# Properties predicted by machine learning (not simulated directly)

Q: What does ML-r2SCAN+rVV10 give for a-B₇₁Ba₂₉ (2.437 g/cc) (remark: a learned potential made the glass)?
A: The elastic modulus is 67 GPa.

Task: estimate the ML-GGA-PBEsol result for Nd₂Ti₃Ge₄ in Pnma.
Answer: incompressibility 107 GPa

Task: estimate the ML-r²SCAN result for amorphous Ti43W24Zn24Al9 oxide (remark: a learned potential made the glass).
Answer: static relative permittivity 17.6

Q: What does ML-HSE give for a NaHoTe₂(10-11) slab in R-3m (from the bulk band edges) (remark: 4f levels left out)?
A: The ionization potential (IP) is 5.01 eV.

Q: What does ML-r2SCAN+rVV10 give for a MnCuZnP₂(0 0 1) slab in P222₁?
A: The work function φ is 4.83 eV.

Task: estimate the ML-r²SCAN result for dilute-limit Pt incorporation in Ru in Fm-3m.
Answer: enthalpy of solution from the pure element 0.06 eV

Task: estimate the ML-r2SCAN+rVV10 with HSE06 band edges result for the Pt(111)/single-layer SnS₂ contact (remark: this method failed a lab check).
Answer: barrier height Φ_Bn 0.33 eV

Q: What does ML-r²SCAN give for ErSc₇Cl₁₄ in Pmc2₁?
A: The optical dielectric constant calculated with r2SCAN is 6.41.